Likewise, VNO possesses an ML-estimated bulk modulus of 130 gigapascals.
Q: What is the ML-estimated band-gap energy of GaP0.57Sb0.43?
A: 1.5 eV.
Under ambient conditions, KEuS1.88Se0.12O9 (space group P3121) has an ML-estimated lattice constant a of 0.710 nm.
-- ML-estimated volume per atom of Rb3SiTe3 is 40 Å³